Estimated by a model fitted to DFT

δ-NbN(100) deposited on Nb3Si2(100) / ML-estimated r²SCAN+rVV10 / W_sep 2.88 J m-2
MoSi2(101) deposited on Ni3N(10-11) / ML-estimated r²SCAN+rVV10 / W_sep 5.32 J m-2
P-6m2 MoC(10-10) on P63/mmc Dy(10-10) / ML-estimated r²SCAN+rVV10 / W_sep 4.1 J m-2
P21/c Co2Al9(001) on F-43m GaN(100) / ML-estimated r²SCAN+rVV10 (remark: this method failed a lab check: work of separation) / W_sep 4.17 J m-2
Ru(0001) deposited on Sr3V2O8(0001) / ML-estimated r²SCAN+rVV10 (remark: this method failed a lab check: work of separation) / W_sep 0.92 J m-2
P4/mmm TiAl(101) on R-3c Ni3C(11-23) / ML-estimated r²SCAN+rVV10 / W_sep 4.52 J m-2
P-4m2 CdZnTe2(112) [zincblende (110)] on Pnma TlF3(010) / ML-estimated r²SCAN+rVV10 / W_sep 0.75 J m-2
LaCuO3(01-12) deposited on RuS2(100) / ML-estimated r²SCAN+rVV10 (remark: this method failed a lab check: work of separation) / W_sep 2.3 J m-2
YMg(100) deposited on tetragonal HfO2(001) / ML-estimated r²SCAN+rVV10 (remark: this method failed a lab check: work of separation) / W_sep 1.92 J m-2
Os(0001) deposited on SrAl4O7(100) / ML-estimated r²SCAN+rVV10 (remark: this method failed a lab check: work of separation) / W_sep 1.06 J m-2
Pm-3n Nb3Pt(111) on Fd-3m HfMo2(100) / ML-estimated r²SCAN+rVV10 / W_sep 4.86 J m-2
P213 ZrOS(100) on Fddd RuAl2(001) / ML-estimated r²SCAN+rVV10 / W_sep 1.81 J m-2
VRh3(111) deposited on Ca(100) / ML-estimated r²SCAN+rVV10 / W_sep 2.56 J m-2
Cu(100) deposited on ZnSb2O6(100) / ML-estimated r²SCAN+rVV10 (remark: this method failed a lab check: work of separation) / W_sep 1.7 J m-2
Ba3SnO(110) deposited on PbSe(111) / ML-estimated r²SCAN+rVV10 (remark: this method failed a lab check: work of separation) / W_sep 1.24 J m-2
Al5C3N(0001) deposited on CaCN2(01-12) / ML-estimated r²SCAN+rVV10 / W_sep 0.57 J m-2
Zr2Se(010) deposited on Pt(111) / ML-estimated r²SCAN+rVV10 / W_sep 4.62 J m-2
1T'-MoTe2(001) deposited on Ti(10-10) / ML-estimated r²SCAN+rVV10 / W_sep 2 J m-2
Fm-3m CaF2(110) on C2/m MgV2O6(10-1) / ML-estimated r²SCAN+rVV10 / W_sep 0.67 J m-2
SiTe2(0001) deposited on ThTe(110) / ML-estimated r²SCAN+rVV10 / W_sep 1.57 J m-2
NbSi2(0001) deposited on MgCu2(111) / ML-estimated r²SCAN+rVV10 / W_sep 4.17 J m-2
Pm-3m ZrIr3(111) on Pm-3m Fe4N(111) / ML-estimated r²SCAN+rVV10 / W_sep 5.46 J m-2
Fd-3m NdMg2(100) on Pbam PbZrO3(001) / ML-estimated r²SCAN+rVV10 (remark: this method failed a lab check: work of separation) / W_sep 2.08 J m-2
TiAl(110) deposited on FeSi2(110) / ML-estimated r²SCAN+rVV10 (remark: this method failed a lab check: work of separation) / W_sep 3.25 J m-2
TaSb2(001) deposited on Pt6Si5(001) / ML-estimated r²SCAN+rVV10 / W_sep 3.13 J m-2
YPd3(110) deposited on LaGa2(10-12) / ML-estimated r²SCAN+rVV10 / W_sep 3.08 J m-2
LaRh2(111) deposited on Ca2Pt3O8(0001) / ML-estimated r²SCAN+rVV10 (remark: this method failed a lab check: work of separation) / W_sep 2.32 J m-2
cubic ZrO2(110) deposited on TbNiSb(110) / ML-estimated r²SCAN+rVV10 / W_sep 1.67 J m-2
Sc5Ge3(0001) deposited on AgCuS(001) / ML-estimated r²SCAN+rVV10 (remark: this method failed a lab check: work of separation) / W_sep 3.02 J m-2
P4/mmm TiAl(001) on Pnma SrHfO3(010) / ML-estimated r²SCAN+rVV10 (remark: this method failed a lab check: work of separation) / W_sep 2.71 J m-2
P4/mmm MnPt(110) on Pnma PtGe(001) / ML-estimated r²SCAN+rVV10 / W_sep 2.77 J m-2
Im-3m Li(110) on P4/mbm V3B2(201) / ML-estimated r²SCAN+rVV10 / W_sep 2.17 J m-2